Estimates, from a fitted model

# ML-estimated atomic volume Ω [Å³]; ML-estimated enthalpy of formation from the elements [eV/atom]; ML-estimated bulk modulus [GPa]
Mn2Cs3Cl7 30.4, -2.01, 19.1
MnCuO4 (I41md) 11.30, -1.00, 68
C2Mo2Ni 10.60, -0.11, 290
Tm0.9Sc0.1NiO3 10.45, -2.57, 188
SrGe1.5Al0.5 25.3, -0.54, 51
PtCs2O2 (#63) 23.1, -1.20, 42.4
Cd2Ta3S6 20.0, -1.03, 66
CdS3N 20.4, -0.03, 30.1